Machine-learning estimates, not calculations

Within ML-estimated r²SCAN+rVV10, hexagonal KSnAs(101̄0) with a monoclinic ZrO₂(111) overlayer is found to have a W_sep of 0.65 J m-2. Within ML-estimated r²SCAN+rVV10, P63/mcm Ti5Si3(0001) on P-3m1 SrMg2Sb2(0001) (remark: this method failed a lab check: work of separation) is found to have a W_sep of 1.7 J m-2. P-3m1 BaMg2Sb2(0001) on I4/mmm Na2HgO2(110) was studied in ML-estimated r²SCAN+rVV10, where its W_sep equals 0.92 J m-2. Os(0001) on a Ta-terminated TaB₂(0001) substrate was studied in ML-estimated r²SCAN+rVV10 (remark: this method has passed no lab check, and failed one on pairs that react), where its W_sep equals 6.15 J m-2. Pm-3m HoMg(100) on R-3m LiPb(11-20) was studied in ML-estimated r²SCAN+rVV10, where its W_sep equals 1.67 J m-2. Within ML-estimated r²SCAN+rVV10, cubic LaSn₃(111) with a monoclinic Ni₃Sn₄(001) overlayer is found to have a W_sep of 1.55 J m-2. Within ML-estimated r²SCAN+rVV10, orthorhombic YSi(010) with a fcc Pb(100) overlayer is found to have a W_sep of 1.38 J m-2. Ca(111) on an YTaO₄(1̄11) substrate was studied in ML-estimated r²SCAN+rVV10 (remark: this method failed a lab check: a work of adhesion's change between two substrates), where its W_sep equals 1.11 J m-2. Within ML-estimated r²SCAN+rVV10, I4/mcm CuAl2(110) on P4/nmm Ta2Se(001) is found to have a W_sep of 0.67 J m-2. Within ML-estimated r²SCAN+rVV10, NaTl-type LiGa(100) with a bcc Mo(110) overlayer is found to have a W_sep of 2.88 J m-2. rhombohedral Ni₃Se₂(101̄1) with a cubic NdSe(100) overlayer was studied in ML-estimated r²SCAN+rVV10, where its W_sep equals 1.65 J m-2. orthorhombic HfSi(110) with a hexagonal TiB₂(0001) overlayer was studied in ML-estimated r²SCAN+rVV10, where its W_sep equals 3.89 J m-2. rhombohedral IrF₃(101̄1) with a tetragonal MoO₂(001) overlayer was studied in ML-estimated r²SCAN+rVV10 (remark: this method failed a lab check: work of separation), where its W_sep equals 2.54 J m-2. Within ML-estimated r²SCAN+rVV10, orthorhombic RuAs₂(101) with a tetragonal CoPt(001) overlayer (remark: this method failed a lab check: work of separation) is found to have a W_sep of 3.3 J m-2. Be(0001) on a Ti₂N(111) substrate was studied in ML-estimated r²SCAN+rVV10 (remark: this method has passed no lab check, and failed one on pairs that react), where its W_sep equals 2.92 J m-2. Within ML-estimated r²SCAN+rVV10, zinc-blende ZnTe(110) with a monoclinic CoGe(001) overlayer (remark: this method failed a lab check: work of separation) is found to have a W_sep of 1.42 J m-2. α-Ta(110) with a cubic LaH₂(110) overlayer was studied in ML-estimated r²SCAN+rVV10, where its W_sep equals 1.92 J m-2. tetragonal CuAlS₂(101) with a rhombohedral CaCN₂(112̄0) overlayer was studied in ML-estimated r²SCAN+rVV10, where its W_sep equals 1.68 J m-2. orthorhombic Sb₂Se₃(100) with a cubic Si(100) overlayer was studied in ML-estimated r²SCAN+rVV10, where its W_sep equals 1.25 J m-2. cubic Ir(111) with a tetragonal NbTe₄(111) overlayer was studied in ML-estimated r²SCAN+rVV10, where its W_sep equals 2.3 J m-2. tetragonal SrGa₄(103) with a rock-salt HgPo(100) overlayer was studied in ML-estimated r²SCAN+rVV10, where its W_sep equals 1.07 J m-2. P-3m1 Ni2In3(0001) on Fm-3m Mg2Ge(111) was studied in ML-estimated r²SCAN+rVV10 (remark: this method failed a lab check: work of separation), where its W_sep equals 1.92 J m-2. Within ML-estimated r²SCAN+rVV10, Fd-3m LuRh2(100) on Fm-3m Cu(111) is found to have a W_sep of 3.31 J m-2. Within ML-estimated r²SCAN+rVV10, Pm-3m Ni3Si(100) on Pna21 BeSiN2(010) (remark: this method failed a lab check: work of separation) is found to have a W_sep of 2.9 J m-2. P63mc MoN(10-10) on Pa-3 CuS2(100) was studied in ML-estimated r²SCAN+rVV10, where its W_sep equals 1.42 J m-2. Within ML-estimated r²SCAN+rVV10, Fm-3m NaF(100) on R-3c Ga2O3(10-11) is found to have a W_sep of 0.63 J m-2. Within ML-estimated r²SCAN+rVV10, Pm-3m YZn(110) on Pm-3m NbIr3(100) is found to have a W_sep of 4.58 J m-2. Within ML-estimated r²SCAN+rVV10, P6/mmm BaAg5(0001) on Im-3m Mo(111) is found to have a W_sep of 2.56 J m-2. Within ML-estimated r²SCAN+rVV10, V(110) on HfN(001) (rock salt structure) (remark: this method has passed no lab check, and failed one on pairs that react) is found to have a W_sep of 3.63 J m-2. tetragonal Ba₃SiO₅(001) with a hexagonal Sr(101̄0) overlayer was studied in ML-estimated r²SCAN+rVV10 (remark: this method failed a lab check: work of separation), where its W_sep equals 0.71 J m-2. P63/mmc Ta3AlC2(0001) on C2/m GaTe(20-1) was studied in ML-estimated r²SCAN+rVV10 (remark: this method failed a lab check: work of separation), where its W_sep equals 1.35 J m-2. Within ML-estimated r²SCAN+rVV10, rhombohedral RbDyO₂(0001) with a rhombohedral Ca₂Pt₃O₈(0001) overlayer is found to have a W_sep of 1.01 J m-2.